Learned estimates of DFT results for materials that may not exist:

With ML-r²SCAN with HSE06 band edges, we obtain for a lithium vacancy defect (v_Li) in LiAgAl2S4 (I-4) (at the chemical potential limit most favorable to the defect) (remark: further charges may be stable) a formation energy with Fermi level in mid gap of -0.1 eV.
Calculations on RuO2(110)/monolayer ZrSe2 with ML-r²SCAN+rVV10 yield a unrelaxed work of separation of 0.3 J/m².
With ML-r²SCAN+rVV10, we obtain for amorphous Ag12Sb25Se32S31 (remark: a learned potential made the glass) a Young's modulus of 23 GPa.
With ML-r2SCAN, we obtain for Cs3K3SbF12 (C2/m) (remark: without LO-TO splitting) a highest zone-center phonon of 566 cm-1.
Calculations on Sn(100)/monolayer h-BN with ML-r²SCAN+rVV10 with HSE06 band edges (remark: this method failed a lab check) yield an electron barrier of 2.8 eV.
With ML-r²SCAN+rVV10 with HSE06 band edges, we obtain for tetragonal TaNi2(001) deposited on orthorhombic CaPtO3(010) (remark: this method failed a lab check) an electron barrier of 1.0 eV.
With ML-r2SCAN, we obtain for InGaAs2(001) contacted by YH2 an interface energy of -0.6 J/m².
With ML-r2SCAN, we obtain for Tm2AlSi2 (Immm) a resistivity at 300 K of 23 μΩ cm.
Calculations on Y2GaNiAg (C2/m) with ML-r2SCAN yield an estimated band gap of 0.0 eV.
With ML-r²SCAN+rVV10 with HSE06 band edges, we obtain for Td-MoTe2/monolayer MoSe2 (remark: this method failed a lab check) an electron barrier of 0.9 eV.
Calculations on Sr7Zr(BO3)6 (R-3) with ML-r2SCAN (remark: without LO-TO splitting) yield a highest zone-center phonon of 1339 cm-1.
With an ML model of a calculation of effective masses (r²SCAN on HSE06+D3's structure, without spin-orbit coupling), we obtain for Ga2S5 (C2/c) a mean hole mass of 1.8 mₑ.
With ML-r2SCAN, we obtain for Ca4CdO5 (C2/m) a hole mass of 2.2 m_e.
Calculations on IrTe2 on c-BN(001) with ML-r²SCAN with HSE06 band edges (remark: this method failed a lab check) yield an electron barrier of 3.4 eV.
Calculations on the (10-11) face of VMn5Si2 (R-3m) with ML-r2SCAN yield a surface energy of 2.3 J/m2.
With ML-r2SCAN, we obtain for B6Sb (R-3m) an electronic permittivity of 8.